Yb on the K site in ZnYbKSe3 (Cmcm) was studied in ML-HSE06 (remark: further charges may be stable), where its (-/0) acceptor level above the valence band equals 2.13 eV.

Within ML-HSE06, Cu at the Ba position in barium sulfate (BaSO4) (Cmcm) (remark: further charges may be stable) is found to have a (-/0) acceptor level above the valence band of 2.91 eV.

C at the As position in Sn2Be2As3P (C2) was studied in ML-DD-RSH-CAM (remark: further charges may be stable), where its (-/0) acceptor level above the valence band equals 0.01 eV.

N at the S position in beryllium sulfide (BeS) (F-43m) was studied in ML-r2SCAN with HSE06 band edges (remark: further charges may be stable), where its (-/0) acceptor level above the valence band equals 0.49 eV.